# Estimates from a network trained on simulations for possibly hypothetical materials (not calculations)

ML-HSE06 run on ordered In0.5Ga0.5P (I-42d, tetragonal), tin replacing indium (SnIn) (remark: further charges may be stable) finished: charge-state transition level (0/+) referenced to the VBM = 1.90 eV
ML-HSE06 run on GaMg2PN4 (I-4, tetragonal), nitrogen antisite on the magnesium site (NMg) (remark: further charges may be stable) finished: charge-state transition level (0/+) referenced to the VBM = 1.55 eV
ML-HSE06 run on Ge2SiAs3 (C2/m, monoclinic), sulfur replacing arsenic (SAs) (remark: further charges may be stable) finished: charge-state transition level (0/+) referenced to the VBM = 1.04 eV
ML-DD-RSH-CAM run on TaBaF7 (Pa-3, cubic), tungsten replacing tantalum (WTa) (remark: further charges may be stable) finished: charge-state transition level (0/+) referenced to the VBM = 6.33 eV
ML-HSE06 run on dysprosium orthoborate (DyBO3) (Pnma, orthorhombic), oxygen antisite on the dysprosium site (ODy) (remark: further charges may be stable; 4f levels left out) finished: charge-state transition level (0/+) referenced to the VBM = 1.13 eV
ML-r²SCAN with HSE06 band edges run on MgGeN2 (I-42d), Li on Mg's site (remark: further charges may be stable) finished: charge-state transition level (0/+) referenced to the VBM = 0.26 eV
ML-r²SCAN with HSE06 band edges run on cadmium(II) sulfide (CdS) (F-43m, cubic), nitrogen replacing sulfur (NS) (remark: further charges may be stable) finished: charge-state transition level (0/+) referenced to the VBM = 0.44 eV
ML-HSE06 run on Ba3MgNb2O9 (P-3m1), Al on Mg's site (remark: further charges may be stable) finished: charge-state transition level (0/+) referenced to the VBM = 4.09 eV
ML-DD-RSH-CAM run on MoCrBiNaO8 (P1, triclinic), lithium replacing bismuth (LiBi) (remark: further charges may be stable) finished: charge-state transition level (0/+) referenced to the VBM = 1.68 eV
ML-HSE06 run on SnBa2 (Pnma, orthorhombic), antimony replacing tin (SbSn) (remark: further charges may be stable) finished: charge-state transition level (0/+) referenced to the VBM = 0.31 eV
ML-HSE06 run on MnTa3HfRbTeO14 (P1, triclinic), vacancy on the hafnium sublattice (VHf) (remark: further charges may be stable) finished: charge-state transition level (0/+) referenced to the VBM = 0.72 eV
ML-HSE06 run on BiTeO4 (C2), Pt on O's site (remark: further charges may be stable) finished: charge-state transition level (0/+) referenced to the VBM = 1.96 eV
ML-DD-RSH-CAM run on Mg3CdTeS3 (Fm-3m), Te vacancy (remark: further charges may be stable) finished: charge-state transition level (0/+) referenced to the VBM = 1.38 eV
ML-r²SCAN with HSE06 band edges run on Ge(TeO3)2 (P21/c), Ti on Te's site (remark: further charges may be stable) finished: charge-state transition level (0/+) referenced to the VBM = 1.47 eV
ML-DD-RSH-CAM run on ordered InAs0.75P0.25 (Pmm2, orthorhombic), hydrogen interstitial (H_i) (remark: further charges may be stable) finished: charge-state transition level (0/+) referenced to the VBM = 0.69 eV
ML-DD-RSH-CAM run on AlInO3 (P63/mmc, hexagonal), tin replacing indium (SnIn) (remark: further charges may be stable) finished: charge-state transition level (0/+) referenced to the VBM = 5.31 eV